Surrogate-model predictions

diamond cubic Si, Mg_Si substitution beside Ga replacing a Si atom; ML-predicted HSE06; binding energy for Ga_Si(-1) + Mg_Si(+1) + h⁺ → Ga_Si–Mg_Si(+1): 1.34 eV
bixbyite In2O3, complex of P on the O site and a Zn_In substitution; ML-estimated HSE06; binding energy evaluated at mid-gap: 3.33 eV
α-GaN, nearest-neighbor pair of a Ni_i interstitial and Mo at a Ga site; ML-predicted HSE06 (remark: shallow levels aren't counted); (0/-1) level measured from the valence band maximum: 3.2 eV
monoclinic ZrO2, P_O-V_O pair; ML-estimated HSE06; binding energy (attraction positive) for P_O(-1) + v_O(+1) → P_O–v_O(0): 0.85 eV